Values estimated by a neural network for materials that may not exist (not first-principles results)

BiIn3(TlO3)4 in R32 | ML-r2SCAN | highest electromechanical coupling k² in the thickness-shear mode 1 %
Co2SbB2 in P4/mbm, no. 127 | ML-r2SCAN | interband ε2 at 2 eV 23
NbNaSb2O6 in Pa-3, no. 205 | ML-r2SCAN+U and HSE06 | refr. index 2.1
PuNa2K2S4 in C2/m, no. 12 | ML-r2SCAN+rVV10 shifted to the HSE06 gap | direct-transition absorption coefficient α(589 nm) 1 per μm
Zn2FePd2Sc in P-3m1, no. 164 | ML-r2SCAN (remark: probably metallic, and in good metals electrons carry most of the heat) | κ_min 0.79 W/m-K
Hf5ScC5 in C2/m, no. 12 | ML-r2SCAN | interband ε2 at 2 eV 14
BaAg2GeSeO3 in P4/nmm | ML-r2SCAN+rVV10 shifted to the HSE06 gap | double refraction for 589 nm light 0.10
CsBaBiTeO6 in F-43m | ML-r2SCAN | single-crystal elastic constant C11 231 GPa
Au2AlMg4Ba8 in P-3m1, no. 164 | ML-r2SCAN | L* value 77
NaSCN·2H2O in C2/c, no. 15 | ML-r2SCAN+rVV10 shifted to the HSE06 gap | direct-transition absorption coefficient α(589 nm) 0 per μm
SnNi5 in C2/m, no. 12 | ML-r2SCAN | single-crystal elastic constant C33 306 GPa
PtY4Mo in P2/m, no. 10 | ML-r2SCAN | ΘD 226 K
Sr2ZnO3 in Immm | ML-r2SCAN | electron DOS effective mass 0.5 m0
ZrPo2Se7S in P3m1, no. 156 | ML-r2SCAN+rVV10 | single-crystal elastic constant C44 10 GPa
BSeO2F in P21/m, no. 11 | ML-r2SCAN + spin-orbit coupling | spin splitting of the valence band 0.0 meV
lisiguangite (PtCuBiS3), O_{Bi} defect, in the growth that favours it most | ML-r2SCAN with HSE06 band edges (remark: further charges may be stable) | energy of formation for net charge -1 with the electron chemical potential at the VBM 3.4 eV